Predictions of a model fitted to DFT.

ML-r2SCAN+rVV10 with HSE06 band edges predicts that Li(110) on ZrO2(100) (polar orthorhombic hafnia structure) has an n-SBH of 0.8 eV.
ML-r2SCAN+rVV10 with HSE06 band edges predicts that the Au(111)/Sc2O3(110) interface has an n-SBH of 3.2 eV.
ML-r2SCAN+rVV10 with HSE06 band edges predicts that Cu(111) on CaWO4(001) (scheelite structure) has an n-SBH of 1.2 eV.
ML-r2SCAN+rVV10 with HSE06 band edges predicts that the Sb(0001)/LaAlO3(10−10) interface has an n-SBH of 2.2 eV.
ML-r2SCAN+rVV10 with HSE06 band edges predicts that the Pb(111)/AlF3(01−12) interface has an n-SBH of 1.3 eV.
ML-r2SCAN+rVV10 with HSE06 band edges predicts that Pd(001) on MgF2(101) (rutile structure) has an n-SBH of 3.8 eV.
ML-r2SCAN+rVV10 with HSE06 band edges predicts that the Co(0001)/Sr2TiO4(001) interface has an n-SBH of 0.5 eV.
ML-r2SCAN+rVV10 with HSE06 band edges gives the CoAl(110)/Li3PO4(010) interface an n-SBH of 4.2 eV.
ML-r2SCAN+rVV10 with HSE06 band edges predicts that the Ag(111)/YTaO4(010) interface has an n-SBH of 1.2 eV.
ML-r2SCAN+rVV10 with HSE06 band edges gives the Ca(001)/ZnO(10−10) interface an n-SBH of -0.5 eV.
ML-r2SCAN+rVV10 with HSE06 band edges predicts that Na(110) on B2O3(01−11) (trigonal boria structure) has an n-SBH of 1.6 eV.
ML-r2SCAN+rVV10 with HSE06 band edges gives the Nb(110)/Ta2O5(110) interface an n-SBH of 0.7 eV.
ML-r2SCAN+rVV10 with HSE06 band edges predicts that Ni(001) on SrO(110) (rock salt structure) has an n-SBH of 1.7 eV.
ML-r2SCAN+rVV10 with HSE06 band edges predicts that Ru(0001) on CaF2(111) (fluorite structure) has an n-SBH of 3.8 eV.
ML-r2SCAN+rVV10 with HSE06 band edges predicts that the Fe(110)/tetragonal zirconia-structured ZrO2(101) interface has an n-SBH of 1.6 eV.
ML-r2SCAN+rVV10 with HSE06 band edges gives Cu(111) on BaO(001) (rock salt structure) an n-SBH of 1.7 eV.
ML-r2SCAN+rVV10 with HSE06 band edges predicts that the In(101)/LaInO3(010) interface has an n-SBH of 1.5 eV.
ML-r2SCAN+rVV10 with HSE06 band edges gives the Ir(001)/BaF2(110) interface an n-SBH of 4.3 eV.
ML-r2SCAN+rVV10 with HSE06 band edges gives the Pd(001)/α-silicon nitride-structured Si3N4(0001) interface an n-SBH of 4.4 eV.
ML-r2SCAN+rVV10 with HSE06 band edges gives Cu(111) on Na2O(111) (antifluorite structure) an n-SBH of 2.6 eV.
ML-r2SCAN+rVV10 with HSE06 band edges gives the Sr(111)/SrF2(111) interface an n-SBH of 1.3 eV.
ML-r2SCAN+rVV10 with HSE06 band edges predicts that the CuPd(110)/Ca-terminated CaTiO3(010) interface has an n-SBH of 1.5 eV.
ML-r2SCAN+rVV10 with HSE06 band edges predicts that Ir(001) on SiC(10−10) (4H structure) has an n-SBH of 1.9 eV.
ML-r2SCAN+rVV10 with HSE06 band edges predicts that Rh(001) on Sr-ended SrHfO3(010) (orthorhombic perovskite structure) has an n-SBH of 2.7 eV.